Neural-network predictions for known or invented materials (not first-principles results).

According to ML-r2SCAN+rVV10 with HSE06 band edges, Ir(001) on molybdite-type MoO3(100) has an n-type barrier height of 0.4 eV.
According to ML-r2SCAN+rVV10, I-43d Cu15Si4(110) on P3121 Se(10-10) (remark: this method failed a lab check) has a work of separation per unit area of 1.7 J m-2.
At the ML-r2SCAN+rVV10 level, rhombohedral Ga7Te10(01-12) with a β′-TaRu(101) overlayer (remark: this method failed a lab check) shows a work of separation per unit area of 2.1 J m-2.
According to ML-HSE06 + spin-orbit coupling, AlAs0.625Sb0.375/In0.5625Al0.4375As0.75P0.25 on GaAs(001) (remark: this method failed a lab check) has a conduction band offset Ec(In0.5625Al0.4375As0.75P0.25) − Ec(AlAs0.625Sb0.375) of 0.0 eV.